ML estimates for known or invented materials:

[an ML model of a dielectric-dependent hybrid + SOC] junction between β-(AlxGa1−x)2O3 (x = 0.75) and β-(AlxIn1−x)2O3 (x = 0.75), pseudomorphic on β-Ga2O3(001) (remark: this method failed a lab check): VBM of the first layer relative to the second layer = -0.04 eV
[ML-r²SCAN] Mg2Ge2B in Fdd2, #43, (113) face: surface energy = 0.78 J m-2